Estimated by a model fitted to DFT

Q: What does ML-predicted r2SCAN+rVV10 give for Ti2O3 (11-20)/Na (110)?
A: The work of separation is 0.73 J/m².

Q: What does ML-predicted r2SCAN+rVV10 give for Fm-3m HgPo(100) on P-3m1 Ag2BaS2(0001) (remark: this method failed a lab check: work of separation)?
A: The work of separation is 0.75 J/m².

Q: What does ML-predicted r2SCAN+rVV10 give for Ag2ZnSnS4 (001)/Sb2S3 (100)?
A: The work of separation is 0.41 J/m².

Q: What does ML-predicted r2SCAN+rVV10 give for LaSb (100)/IrO2 (110)?
A: The work of separation is 2.68 J/m².

Task: estimate the ML-predicted r2SCAN+rVV10 result for Ti2GaN (0001)/Rh (111).
Answer: work of separation 6.23 J/m²

Q: What does ML-predicted r2SCAN+rVV10 give for Nb (100)/Mo5Si3 (100)?
A: The work of separation is 4.67 J/m².

Task: estimate the ML-predicted r2SCAN+rVV10 result for CoAl(110) on Ti-ended Ti5Si3(10−11) (Mn5Si3 structure) (remark: this method has passed no lab check, and failed one on pairs that react).
Answer: work of separation 3.53 J/m²

Task: estimate the ML-predicted r2SCAN+rVV10 result for tetragonal MoO2 (100)/Cu3Al (100).
Answer: work of separation 1.4 J/m²

Task: estimate the ML-predicted r2SCAN+rVV10 result for PrMg (111)/Ti8C5 (0001).
Answer: work of separation 2.8 J/m²

Q: What does ML-predicted r2SCAN+rVV10 give for KNdTe2 (10-11)/SrAgP (10-10)?
A: The work of separation is 0.71 J/m².

Q: What does ML-predicted r2SCAN+rVV10 give for C2/c ZrMo2O8(20-1) on I4/mmm Bi2O2Se(101)?
A: The work of separation is 0.45 J/m².

Task: estimate the ML-predicted r2SCAN+rVV10 result for Ru5Si3 (010)/AgScO2 (01-12) (remark: this method failed a lab check: work of separation).
Answer: work of separation 1.61 J/m²